Values estimated by a neural network for known or invented materials (not calculations)

Q: What does ML-r2SCAN+rVV10 give for 1L-PdS₂ on a Pt (111) electrode?
A: The unrelaxed separation energy per unit area is 1.5 J/m^2.

Task: estimate the ML-r2SCAN+rVV10 result for 1L-HfS₂ on a Ti (101̄0) electrode.
Answer: unrelaxed separation energy per unit area 3.4 J/m^2

Q: What does ML-r2SCAN+rVV10 give for 1L-WSi₂N₄ on a Sn (100) electrode?
A: The unrelaxed separation energy per unit area is 0.3 J/m^2.

Task: estimate the ML-r2SCAN+rVV10 result for 1L-α-In₂Se₃ (tetrahedral In down) on a Pd (100) electrode.
Answer: unrelaxed separation energy per unit area 1.8 J/m^2

Task: estimate the ML-r2SCAN+rVV10 result for 1L-WSe₂ on a 1T-TaS₂ electrode.
Answer: unrelaxed separation energy per unit area 0.3 J/m^2

Task: estimate the ML-r2SCAN+rVV10 result for 1L-Sb₂Te₃ on a ZrN (100) electrode.
Answer: unrelaxed separation energy per unit area 1.3 J/m^2

Task: estimate the ML-r2SCAN+rVV10 result for monolayer MoS2 on Cu(100).
Answer: unrelaxed separation energy per unit area 1.1 J/m^2

Task: estimate the ML-r2SCAN+rVV10 result for 1L-WS₂ on an Ag (111) electrode.
Answer: unrelaxed separation energy per unit area 0.6 J/m^2

Task: estimate the ML-r2SCAN+rVV10 result for 1L-Sb₂Te₃ on a Co (0001) electrode.
Answer: unrelaxed separation energy per unit area 1.5 J/m^2

Task: estimate the ML-r2SCAN+rVV10 result for 1L-GeS on a Pb (100) electrode.
Answer: unrelaxed separation energy per unit area 0.4 J/m^2

Q: What does ML-r2SCAN+rVV10 give for 1L-MoSe₂ on a V (110) electrode?
A: The unrelaxed separation energy per unit area is 1.8 J/m^2.

Task: estimate the ML-r2SCAN+rVV10 result for monolayer TiS3 on Rh(100).
Answer: unrelaxed separation energy per unit area 3.2 J/m^2